| Crystal | Space group | Functional | Hole mass [m_e] |
|---|---|---|---|
| H2O3Se | P212121 | ML-r2SCAN+rVV10 | 3.5 |